Machine-learning estimates, not calculations

[ML-estimated r²SCAN+rVV10] Na(110) on Sn-ended SrSnO3(010) (orthorhombic perovskite structure) (remark: this method failed a lab check: a work of adhesion's change between two substrates): W_sep = 1.8 J/m2